Surrogate-model predictions

Fd-3m YIr2(110) on Pmmn Cu3Al(100) was studied in ML-r2SCAN+rVV10, where its work of separation equals 3.49 J/m². fcc Al (111) deposited on trigonal SiO₂ (10-11) was studied in ML-r2SCAN+rVV10 (remark: this method failed a lab check: work of separation), where its work of separation equals 2.07 J/m². Within ML-r2SCAN+rVV10, Co(0001) on Ta2O5(111) (B-type pentoxide structure) (remark: this method failed a lab check: a work of adhesion's change between two substrates) is found to have a work of separation of 1.23 J/m². Within ML-r2SCAN+rVV10, I4/mmm Mn2Au(001) on P63/mmc MoS2(0001) (remark: this method failed a lab check: work of separation) is found to have a work of separation of 1.2 J/m². cubic Ge (100) deposited on half-Heusler NbFeSb (110) was studied in ML-r2SCAN+rVV10, where its work of separation equals 2.63 J/m². Within ML-r2SCAN+rVV10, orthorhombic RuAs₂ (010) deposited on tetragonal GeO₂ (101) is found to have a work of separation of 0.74 J/m². Within ML-r2SCAN+rVV10, orthorhombic Pd₂B (101) deposited on fcc Au (111) is found to have a work of separation of 2.59 J/m². Within ML-r2SCAN+rVV10, Pnma Sr2Sn(001) on Fm-3m KCl(100) is found to have a work of separation of 0.34 J/m². orthorhombic TiGe₂ (010) deposited on hexagonal Cr₂AlC (0001) was studied in ML-r2SCAN+rVV10, where its work of separation equals 4.24 J/m². Within ML-r2SCAN+rVV10, tetragonal CoPt (100) deposited on tetragonal LuPO₄ (100) (remark: this method failed a lab check: work of separation) is found to have a work of separation of 0.74 J/m². Within ML-r2SCAN+rVV10, tetragonal BaNb₇O₉ (001) deposited on cubic Fe (111) is found to have a work of separation of 1.88 J/m². Within ML-r2SCAN+rVV10, Pm-3m Ti3AlN(110) on Pm-3m KZnF3(100) (remark: this method failed a lab check: work of separation) is found to have a work of separation of 2.52 J/m². tetragonal FeNi (001) deposited on scheelite-type SrZnF₄ (001) was studied in ML-r2SCAN+rVV10 (remark: this method failed a lab check: work of separation), where its work of separation equals 1.17 J/m². Within ML-r2SCAN+rVV10, orthorhombic PtGe (011) deposited on cubic LaPd₃ (111) is found to have a work of separation of 2.42 J/m². delafossite PtCoO₂ (11-20) deposited on orthorhombic Zr₃AlN (001) was studied in ML-r2SCAN+rVV10, where its work of separation equals 3.82 J/m². Pnma SrRuO3(010) on P-4m2 InGaP2(112) [zincblende (110)] was studied in ML-r2SCAN+rVV10 (remark: this method failed a lab check: work of separation), where its work of separation equals 1.15 J/m².